Surrogate-model predictions

formula  space group  case  functional  result
C  Fd-3m  vacancy of C next to interstitial Fe  ML-DFT-HSE06  binding energy of the complex ((V(C)-Feᵢ)⁻² formed from V(C)⁻² + Feᵢ⁰, positive means attraction) 7.31 eV
α-quartz germanium oxide  -  As-Hf pair (As(O)–Hf(Ge))  surrogate DFT-HSE06  binding energy of the complex ((As(O)-Hf(Ge))⁰ formed from As(O)⁰ + Hf(Ge)⁰, positive means attraction) 0.13 eV